Surrogate-model predictions for possibly hypothetical materials (not first-principles results)

With ML-DFT-HSE06, we obtain for a (111)-oriented Ba4Au2O7 surface (P2_1/c) (from the bulk band edges) an ionization energy of 5.0 eV.